Estimated by a model fitted to DFT

rhombohedral AlLaO3 [R-3c], complex of lanthanum-site silver and the vanadium interstitial by ML-estimated DFT-HSE06 (remark: shallow levels aren't counted) -> transition level ε(-/0) measured down from the CBM 1.56 eV
cubic BN, complex of boron-site beryllium and boron-site copper by ML-predicted DFT-HSE06 (remark: shallow levels aren't counted) -> transition level ε(-/0) measured down from the CBM 4.86 eV
α-Al2O3 [R-3c], Hf on Al's site next to interstitial Cr by ML-estimated DFT-HSE06 (remark: shallow levels aren't counted) -> transition level ε(0/+) measured down from the CBM 1.8 eV
4H-SiC, complex of silicon-site aluminum and silicon-site bismuth by ML-predicted DFT-HSE06 (remark: shallow levels aren't counted) -> transition level ε(2-/0) measured down from the CBM 0.33 eV
wurtzite GaN [P63mc], Si on Ga's site next to interstitial Cu by surrogate DFT-HSE06 (remark: shallow levels aren't counted) -> transition level ε(0/2+) measured down from the CBM 0.65 eV
cubic Sc2O3 [Ia-3], complex of the chlorine interstitial and the nickel interstitial by ML-estimated DFT-HSE06 (remark: shallow levels aren't counted) -> transition level ε(-/0) measured down from the CBM 1.75 eV
Ge, complex of a substitutional carbon dopant and the vanadium interstitial by ML-DFT-HSE06 (remark: shallow levels aren't counted) -> transition level ε(+/2+) measured down from the CBM 0.59 eV
MgO, complex of oxygen-site bromine and the chromium interstitial by surrogate DFT-HSE06 (remark: shallow levels aren't counted) -> transition level ε(2+/3+) measured down from the CBM 3.85 eV
ZrHfO4 [Pc], complex of hafnium-site yttrium and a hafnium vacancy, an ordered alloy by surrogate DFT-HSE06 (remark: shallow levels aren't counted) -> transition level ε(2-/-) measured down from the CBM 3.72 eV